ML-r²SCAN+rVV10 with HSE06 band edges predicts that monolayer PbI2 on Nb(110) (remark: this method failed a lab check) has an electron barrier of 1.08 eV.

ML-DFT-r2SCAN predicts that a (010)-oriented surface of monoclinic Li₃GaF₆ (trilithium hexafluorogallate) in P2₁/c has an ionization energy of 9.15 eV.

ML-r²SCAN+rVV10 with HSE06 band edges gives single-layer WSSe (Se side down) contacted by Co (0001) (remark: this method failed a lab check) an electron barrier of 0.87 eV.

ML-DFT-r2SCAN predicts that VB2 on Ge(110) has an interface energy of 1.64 J/m².

ML-r²SCAN+rVV10 with HSE06 band edges predicts that Cr₂AlC (0001) (P6₃/mmc)/PbS (100) (Fm3̄m) (remark: this method failed a lab check) has an electron barrier of 0.11 eV.

ML-r²SCAN+rVV10 gives monoclinic copper tin antimonide (CuSn₂Sb₃) in Cc a plasma frequency of 0.89 eV.

ML-r²SCAN+rVV10 with HSE06 band edges gives IrO₂ (101) (P4₂/mnm)/WSe₂ (0001) (P6₃/mmc) (remark: this method failed a lab check) an electron barrier of 0.99 eV.

ML-r²SCAN+rVV10 gives triclinic Cu₁₆Ir₃O₂₈F₈ in P1 a predicted band gap of 0.00 eV.